Machine-learning estimates, not calculations

Within ML-estimated r²SCAN+rVV10, La(001) on top of LaScO₃(001) (remark: this method failed a lab check: a work of adhesion's change between two substrates) is found to have a work of separation of 1.4 J/m².
Within ML-estimated r²SCAN+rVV10, orthorhombic Ca₂Sn(001) covered by hexagonal YB₂(101̄0) (remark: this method failed a lab check: work of separation) is found to have a work of separation of 2.34 J/m².
Within ML-estimated r²SCAN+rVV10, P63/mmc Ti(0001) on P213 PdGa(100) is found to have a work of separation of 3.62 J/m².
cubic BeS(111)B covered by monoclinic Lu₂SiO₅(101̄) was studied in ML-estimated r²SCAN+rVV10, where its work of separation equals 1.37 J/m².
trigonal SrZn₂As₂(101̄1) covered by hexagonal WS₂(0001) was studied in ML-estimated r²SCAN+rVV10, where its work of separation equals 0.41 J/m².
Within ML-estimated r²SCAN+rVV10, rhombohedral TlBiTe₂(011̄2) covered by MgCu2-type ZrW₂(111) (remark: this method failed a lab check: work of separation) is found to have a work of separation of 2.48 J/m².
Within ML-estimated r²SCAN+rVV10, R-3 ZnPtF6(01-12) on Pmc21 AlInN2(010) [wurtzite (10-10)] is found to have a work of separation of 1.15 J/m².
hexagonal Ti(0001) covered by monoclinic NbAs₂(201̄) was studied in ML-estimated r²SCAN+rVV10, where its work of separation equals 3.98 J/m².
CuAu(101) on top of HfSi₂(111) was studied in ML-estimated r²SCAN+rVV10 (remark: this method has passed no lab check, and failed one on pairs that react), where its work of separation equals 2.51 J/m².
P-3m1 Ag2F(10-10) on F-43m SiGe(110) was studied in ML-estimated r²SCAN+rVV10 (remark: this method failed a lab check: work of separation), where its work of separation equals 2.18 J/m².
Within ML-estimated r²SCAN+rVV10, P-62m Yb3Si5(10-11) on Fm-3m Al(110) is found to have a work of separation of 1.78 J/m².
Within ML-estimated r²SCAN+rVV10, orthorhombic Ca₃GeO(011) covered by trigonal HfTe₂(0001) (remark: this method failed a lab check: work of separation) is found to have a work of separation of 0.8 J/m².
Within ML-estimated r²SCAN+rVV10, P63/mmc Ti3AlC2(0001) on Pbam Ru5Si3(110) is found to have a work of separation of 5.07 J/m².
hexagonal In₂Se₃(101̄0) covered by cubic CoGa(111) was studied in ML-estimated r²SCAN+rVV10 (remark: this method failed a lab check: work of separation), where its work of separation equals 1.98 J/m².
body-centered cubic Na(100) covered by cubic V₃Si(100) was studied in ML-estimated r²SCAN+rVV10, where its work of separation equals 1.31 J/m².
Within ML-estimated r²SCAN+rVV10, orthorhombic V₃B₄(110) covered by cubic BaMoO₃(100) is found to have a work of separation of 3.06 J/m².
SiC(111)A [F4̄3m] covered by monoclinic Co₂Al₉(101) was studied in ML-estimated r²SCAN+rVV10 (remark: this method failed a lab check: work of separation), where its work of separation equals 4.57 J/m².
hexagonal WS₂(0001) covered by rhombohedral As(0001) was studied in ML-estimated r²SCAN+rVV10 (remark: this method failed a lab check: work of separation), where its work of separation equals 0.32 J/m².
Within ML-estimated r²SCAN+rVV10, tetragonal LaOCl(001) covered by orthorhombic ZrPtGe(001) (remark: this method failed a lab check: work of separation) is found to have a work of separation of 0.66 J/m².
Fm-3m RbBr(110) on Pnma LaLuO3(100) was studied in ML-estimated r²SCAN+rVV10, where its work of separation equals 0.49 J/m².
Within ML-estimated r²SCAN+rVV10, face-centered cubic Al(100) covered by oP₁₀-CrB₄(101) is found to have a work of separation of 2.6 J/m².
tetragonal NbP(001) covered by orthorhombic CrB(010) was studied in ML-estimated r²SCAN+rVV10, where its work of separation equals 4.55 J/m².
Within ML-estimated r²SCAN+rVV10, hexagonal Pt₂B(0001) covered by CsCl-type YAg(110) is found to have a work of separation of 3.76 J/m².
monoclinic Pt₃Si(111̄) covered by tetragonal Nb₅Te₄(110) was studied in ML-estimated r²SCAN+rVV10, where its work of separation equals 1.66 J/m².
Within ML-estimated r²SCAN+rVV10, Ba(110) on top of S-terminated Ti₂SC(0001) (remark: this method has passed no lab check, and failed one on pairs that react) is found to have a work of separation of 2.35 J/m².
Within ML-estimated r²SCAN+rVV10, pyrochlore Gd₂Ti₂O₇(100) covered by hexagonal MoP(101̄0) (remark: this method failed a lab check: work of separation) is found to have a work of separation of 1.32 J/m².
I4/m Zr5Te4(110) on Im-3m Na(100) was studied in ML-estimated r²SCAN+rVV10, where its work of separation equals 0.57 J/m².
cubic MgAl₂O₄(100) covered by hexagonal WN(101̄2) was studied in ML-estimated r²SCAN+rVV10 (remark: this method failed a lab check: work of separation), where its work of separation equals 2.62 J/m².
Within ML-estimated r²SCAN+rVV10, tetragonal Ti₄O₅(101) covered by cubic RuAl(110) is found to have a work of separation of 4.21 J/m².
C2/m NbSb2(001) on Pm-3m Sr3BiN(110) was studied in ML-estimated r²SCAN+rVV10 (remark: this method failed a lab check: work of separation), where its work of separation equals 1.05 J/m².
Within ML-estimated r²SCAN+rVV10, Im-3m Ir3Ge7(110) on R-3m RbYS2(10-14) (remark: this method failed a lab check: work of separation) is found to have a work of separation of 0.7 J/m².
Ce(001) on SiO2(0001) (quartz structure) was studied in ML-estimated r²SCAN+rVV10 (remark: this method failed a lab check: a work of adhesion's change between two substrates), where its work of separation equals 0.4 J/m².